Output of a DFT surrogate for possibly hypothetical materials

When Zr₃Fe₇ZnGa in R3m is calculated with ML-r²SCAN, the cohesive energy is 4.68 eV/atom.
When Rh6Pd2Re in Fm-3m is calculated with ML-r²SCAN, the sunlight absorbed by an opaque piece is 19.7 %.